the calcium molybdenum selenide CaMo$_{3}$Se$_{4}$ (space group P$\bar{1}$, #2) was studied in ML-r²SCAN and r²SCAN+rVV10, where its sub-bandgap reflectance equals 0.303.

Within ML-HSE06, the silver vanadium fluoride AgVF$_{4}$ (space group C2/m, #12) is found to have a sub-bandgap reflectance of 0.0557.

Within ML-r2SCAN, Bi$_{2}$(SeO$_{4}$)(WO$_{3}$)$_{2}$ (space group C2/c, #15) is found to have a sub-bandgap reflectance of 0.158.

the radium manganese sulfide RaMnS$_{2}$ (space group Cmcm, #63) was studied in ML-HSE06, where its sub-bandgap reflectance equals 0.145.

IrAsTe (space group P2$_{1}$3, #198) was studied in ML-HSE06, where its sub-bandgap reflectance equals 0.361.

Within ML-r2SCAN, Mg$_{4}$TeSe$_{2}$S (space group R3m, #160) is found to have a sub-bandgap reflectance of 0.123.

MgInGaSe$_{2}$S$_{2}$ (space group P1, #1) was studied in ML-r2SCAN, where its sub-bandgap reflectance equals 0.157.

Within ML-HSE06, the cesium silver sulfide CsAgS (space group Cmcm, #63) is found to have a sub-bandgap reflectance of 0.108.

Hf2ZrSiO8 (space group I-42m) was studied in ML-r2SCAN, where its sub-bandgap reflectance equals 0.126.

Within ML-HSE06, the yttrium iron vanadium oxide Y$_{2}$FeVO$_{7}$ (space group Imma, #74) is found to have a sub-bandgap reflectance of 0.163.

Within ML-r2SCAN, Ca$_{3}$As$_{6}$O$_{6}$N$_{8}$ (space group P$\bar{3}$, #147) is found to have a sub-bandgap reflectance of 0.117.

cubic perovskite thallium manganese trifluoride was studied in ML-HSE06, where its sub-bandgap reflectance equals 0.072.